Q: What does ML-DFT-r2SCAN give for tetragonal Be1 P2 Pb1 (No. 122)?
A: The static dielectric constant ε_0 is 16.4.

Task: estimate the ML-DFT-r2SCAN result for Ca2Ga(CN2)2N (P3).
Answer: static dielectric constant ε_0 11.5

Task: estimate the ML-r²SCAN+U and PBEsol+U result for LaGaO2S (P4mm).
Answer: static dielectric constant ε_0 16.2

Q: What does ML-r²SCAN and r²SCAN+rVV10 give for Ba3S4I2 (C2/c)?
A: The static dielectric constant ε_0 is 9.4.

Q: What does ML-DFT-r2SCAN give for monoclinic Ge2 O7 Rb6 (No. 14)?
A: The static dielectric constant ε_0 is 8.4.

Q: What does ML-PBEsol+U give for triclinic F8 Ge2 Mo1 (No. 2)?
A: The static dielectric constant ε_0 is 13.5.

Q: What does ML-r²SCAN and r²SCAN+rVV10 give for rhombohedral Ga4 Sb4 Se1 Zn1 (No. 160)?
A: The static dielectric constant ε_0 is 15.0.

Task: estimate the ML-DFT-r2SCAN result for orthorhombic H5 K1 N2 (No. 62).
Answer: static dielectric constant ε_0 6.42